orthorhombic Zn3Al8Ba3 in Immm, No. 71 by ML-r²SCAN → reflectivity at 550 nm 61.7 %
trigonal AlZr4Y2Si in P3m1, No. 156 by ML-r²SCAN → reflectivity at 550 nm 52.6 %
orthorhombic Cr5Na5Se4S6 in Imm2, No. 44 by ML-r²SCAN → reflectivity at 550 nm 28.2 %
La2Pd3Zn2 in C2/m by ML-r²SCAN → reflectivity at 550 nm 47.3 %
hexagonal Ni11TiSb4As2 in P-62c, No. 190 by ML-r²SCAN → reflectivity at 550 nm 52.5 %
cubic InRhMgCa in F-43m, No. 216 by ML-r²SCAN → reflectivity at 550 nm 54.7 %
TlVS in P21/c by ML-r2SCAN+rVV10 → reflectivity at 550 nm 47.8 %
hexagonal ZnSr2Ge in P6_3/mmc, No. 194 by ML-r²SCAN → reflectivity at 550 nm 50.0 %
Sn3PdGa3Al2 in P-62m by ML-r²SCAN → reflectivity at 550 nm 81.5 %
rhombohedral Mn13Li8O32 in R32, No. 155 by ML-r²SCAN → reflectivity at 550 nm 21.8 %
hexagonal Ga2MnMg6 in P-62m, No. 189 by ML-r²SCAN → reflectivity at 550 nm 74.0 %
ScHfIr6 in Pmm2 by ML-r²SCAN → reflectivity at 550 nm 58.2 %